A fitted model's guesses for real and hypothetical materials (not calculations).

## Al₂O₆Cr (#68), calculated at 300 K
ML-r2SCAN results
tunnelling percent of conductivity: 10.3

## TaYO₄ (#15), calculated at 300 K
ML-r2SCAN results
tunnelling percent of conductivity: 7.0

## K2Na2CeO4 (C2/m), at 300 K
ML-r2SCAN results
tunnelling percent of conductivity: 6.2

## Ni₁₂BeSr₂O₁₅ (#71), calculated at 300 K
ML-r²SCAN+U results
tunnelling percent of conductivity: 9.4